# Properties predicted by machine learning for possibly hypothetical materials (not simulated directly)

| Formula | Space group | Theory | Remark | Estimated Eg [eV] |
|---|---|---|---|---|
| Zn(OH)2·H2O | P31c | ML-GW (G0W0@r2SCAN) | - | 7.05 |
| monoclinic Ag8BaS5 | P2_1/m, No. 11 | ML-DFT-HSE06 | - | 1.07 |
| monoclinic EuBaI4 | C2/c, No. 15 | ML-DFT-HSE06 | - | 2.99 |
| rhombohedral BiNaTe2 | R-3m, No. 166 | ML-G0W0 with spin-orbit coupling | - | 1.20 |
| triclinic TcTe7S4O27Cl | P1, No. 1 | ML-DFT-HSE06 | - | 3.09 |
| cubic HgRaFrSb | F-43m, No. 216 | ML-DFT-HSE06 | - | 1.26 |
| tetragonal TaCo5As4PtO16 | P4_2nm, No. 102 | ML-DFT-HSE06 | - | 3.02 |
| monoclinic Cs3SiF7 | Cm, No. 8 | ML-DFT-HSE06 | - | 7.56 |
| monoclinic B3H2CF3 | C2/c, No. 15 | ML-DFT-HSE06 | - | 5.88 |
| orthorhombic K3Si20As10P3 | Pbam, No. 55 | ML-DFT-HSE06 | - | 1.64 |
| triclinic Ga2Be4H4N4O5 | P1, No. 1 | ML-DFT-HSE06 | - | 5.09 |
| monoclinic SnMg3I2 | C2/c, No. 15 | ML-DFT-HSE06 | - | 1.30 |
| monoclinic NaPr3Si2SnS11 | P2_1/m, No. 11 | ML-DFT-HSE06 | 4f levels left out | 2.31 |
| monoclinic CoF3Zn | C2/c, No. 15 | ML-DFT-HSE06 | - | 3.70 |
| monoclinic W6HfO2S10 | C2/m, No. 12 | ML-DFT-HSE06 | - | 1.49 |
| orthorhombic Bi4ZnCs4Se9 | Pnma, No. 62 | ML-DFT-HSE06 | - | 1.91 |
| monoclinic Pb5RaS6 | C2/m, No. 12 | ML-G0W0 with spin-orbit coupling | - | 1.27 |
| orthorhombic Nd3InN4 | Cmmm, No. 65 | ML-DFT-HSE06 | 4f levels left out | 0.96 |
| Ca2(CN2)Cl2 | P-3m1 | ML-DFT-HSE06 | - | 5.74 |
| tetragonal Hf2ZrO6 | P4_2/mnm, No. 136 | ML-DFT-HSE06 | - | 5.58 |
| monoclinic Mg6AsP2I3 | C2/m, No. 12 | ML-DFT-HSE06 | - | 2.46 |
| tetragonal CuSrNaGeS4 | I-42m, No. 121 | ML-DFT-HSE06 | - | 2.69 |
| ScAlGaN3 | P-1 | an ML model of an optimally tuned hybrid with spin-orbit coupling | - | 4.42 |
| monoclinic Nb12CrO12 | Pm, No. 6 | ML-DFT-HSE06 | - | 0.00 |